- amorphous Hf57B43 oxide: ML-r2SCAN with HSE06's shift (remark: a learned potential made the glass; this method failed a lab check) estimated Tauc-plot optical bandgap 5.8 eV
- amorphous Si0.85Y0.1Mg0.05O0.407N0.996: ML-r2SCAN with HSE06's shift (remark: a learned potential made the glass; this method failed a lab check) estimated Tauc-plot optical bandgap 4.6 eV
- amorphous 84.4HfO2–9.2Al2O3–6.4La2O3 (mol%): ML-r2SCAN with HSE06's shift (remark: a learned potential made the glass; this method failed a lab check) estimated Tauc-plot optical bandgap 5.6 eV
- amorphous B0.61Al0.39O1.128N0.248: ML-r2SCAN with HSE06's shift (remark: a learned potential made the glass; this method failed a lab check) estimated Tauc-plot optical bandgap 5.7 eV
- amorphous As28Ga17Ge15Se40: ML-r2SCAN with HSE06's shift (remark: a learned potential made the glass; this method failed a lab check) estimated Tauc-plot optical bandgap 1.1 eV
- amorphous Ge44Sb27Se19S10: ML-r2SCAN with HSE06's shift (remark: a learned potential made the glass; this method failed a lab check) estimated Tauc-plot optical bandgap 0.4 eV
- amorphous Te47Mg44Ni9 oxide: ML-r2SCAN with HSE06's shift (remark: a learned potential made the glass; this method failed a lab check) estimated Tauc-plot optical bandgap 3.8 eV
- amorphous 60.1SiO2–25.2Al2O3–14.7B2O3 (mol%): ML-r2SCAN with HSE06's shift (remark: a learned potential made the glass; this method failed a lab check) estimated Tauc-plot optical bandgap 6.8 eV
- amorphous Sb41Ge11Te48: ML-r2SCAN with HSE06's shift (remark: a learned potential made the glass; this method failed a lab check) estimated Tauc-plot optical bandgap 0.5 eV
- amorphous Te14Sb14Se8Ga64: ML-r2SCAN with HSE06's shift (remark: a learned potential made the glass; this method failed a lab check) estimated Tauc-plot optical bandgap 0.6 eV
- amorphous 33.3Ta2O5–26.7TiO2–21.3ZrO2–18.7HfO2 (mol%): ML-r2SCAN with HSE06's shift (remark: a learned potential made the glass; this method failed a lab check) estimated Tauc-plot optical bandgap 4.4 eV
- amorphous 21.2P2O5–42.4ZrO2–36.4MgO (mol%): ML-r2SCAN with HSE06's shift (remark: a learned potential made the glass; this method failed a lab check) estimated Tauc-plot optical bandgap 5.7 eV
- amorphous 48.1Ga2O3–37GeO2–14.8WO3 (mol%): ML-r2SCAN with HSE06's shift (remark: a learned potential made the glass; this method failed a lab check) estimated Tauc-plot optical bandgap 4.1 eV
- amorphous 47.6HfO2–19K2O–33.3ZnO (mol%): ML-r2SCAN with HSE06's shift (remark: a learned potential made the glass; this method failed a lab check) estimated Tauc-plot optical bandgap 4.3 eV
- amorphous 47.1Ga2O3–41.2SrO–11.8TiO2 (mol%): ML-r2SCAN with HSE06's shift (remark: a learned potential made the glass; this method failed a lab check) estimated Tauc-plot optical bandgap 4.1 eV
- amorphous Zn11As4Te85: ML-r2SCAN with HSE06's shift (remark: a learned potential made the glass; this method failed a lab check) estimated Tauc-plot optical bandgap 0.6 eV
- amorphous 72Lu2O3–28P2O5 (mol%): ML-r2SCAN with HSE06's shift (remark: a learned potential made the glass; this method failed a lab check) estimated Tauc-plot optical bandgap 5.9 eV
- amorphous Hf0.78Al0.14Lu0.08O1.725N0.11: ML-r2SCAN with HSE06's shift (remark: a learned potential made the glass; this method failed a lab check) estimated Tauc-plot optical bandgap 4.7 eV
- amorphous 98.5ZrO2-1.5Y2O3 (mol%): ML-r2SCAN with HSE06's shift (remark: a learned potential made the glass; this method failed a lab check) estimated Tauc-plot optical bandgap 5.0 eV
- amorphous As6S61Se33: ML-r2SCAN with HSE06's shift (remark: a learned potential made the glass; this method failed a lab check) estimated Tauc-plot optical bandgap 2.0 eV
- amorphous As48Ge19Se33: ML-r2SCAN with HSE06's shift (remark: a learned potential made the glass; this method failed a lab check) estimated Tauc-plot optical bandgap 1.1 eV
- amorphous Zr35Si30Pb21Hf14 oxide: ML-r2SCAN with HSE06's shift (remark: a learned potential made the glass; this method failed a lab check) estimated Tauc-plot optical bandgap 4.5 eV
- amorphous Ge51As19Te30: ML-r2SCAN with HSE06's shift (remark: a learned potential made the glass; this method failed a lab check) estimated Tauc-plot optical bandgap 0.4 eV
- amorphous Zn0.68Si0.32O0.88N0.293: ML-r2SCAN with HSE06's shift (remark: a learned potential made the glass; this method failed a lab check) estimated Tauc-plot optical bandgap 3.1 eV